Task: estimate the ML-RPBE result for the rhombohedral Ba2 Ir1 Si1(11-26) surface [No. 160].
Answer: work function 2.40 eV

Q: What does ML-r2SCAN give for the tetragonal Ag6 Ba1 Sb2(103) surface [No. 123]?
A: The work function is 3.89 eV.

Task: estimate the ML-r2SCAN result for the orthorhombic Br3 Gd1 Ge1 N4 Zr6(010) surface [No. 20].
Answer: work function 3.44 eV

Q: What does ML-PBEsol give for the (10-12) surface of CaCr6Ge6 [P6/mmm]?
A: The work function is 4.10 eV.